# Machine-learning estimates for real and hypothetical materials (not simulated directly)

We ran ML-r2SCAN meta-GGA on a neutral V_B center in tetragonal SrNiRuB2 in #119 (B-rich regime) and found that its energy of formation is 2.54 eV. We ran ML-r2SCAN meta-GGA on a neutral V_O center in monoclinic Ba2Ge3O8 in #12 (O-rich regime) and found that its energy of formation is 4.21 eV. We ran ML-r2SCAN meta-GGA on a neutral V_Cu center in orthorhombic Sm2Ir5Cu5 in #65 (Cu-rich regime) and found that its energy of formation is 1.20 eV. We ran ML-r2SCAN meta-GGA on a neutral V_Cu center in orthorhombic La9Cu2Te6C4 in #65 (Cu-rich regime) and found that its energy of formation is 0.39 eV. We ran ML-r2SCAN meta-GGA on a neutral V_Np center in cubic Np2C3 in #220 (Np-rich regime) and found that its energy of formation is 3.37 eV. We ran ML-r2SCAN+rVV10 on a neutral Cu vacancy in BaYCuTe3 in Cmcm (Cu-rich) and found that its energy of formation is 0.32 eV. We ran ML-r2SCAN meta-GGA on a neutral B vacancy in Co9Al3B in Cm (B-rich) and found that its energy of formation is 1.05 eV. We ran ML-r2SCAN meta-GGA on a neutral S vacancy in PbB2S4 in Pbcn (S-rich) and found that its energy of formation is 2.77 eV.